Estimated by a model fitted to DFT

CdF2(110)/GeSe(001)
functional: estimated r²SCAN+rVV10
ideal work of separation (W_sep): 0.4 J m⁻²

cubic CdS(100)/rhombohedral BaTiO3(11-20)
functional: estimated r²SCAN+rVV10
ideal work of separation (W_sep): 0.7 J m⁻²